crystal  symmetry  method  result
NpCsF$_8$  P4/nmm  ML-HSE06  estimated band gap 3.19 eV
Al$_4$Be$_2$Mn  Cmcm  ML-r2SCAN  plasma frequency 3.39 eV